CsCeSiS$_{4}$ has an ML-estimated band gap energy of 2.90 eV at room temperature.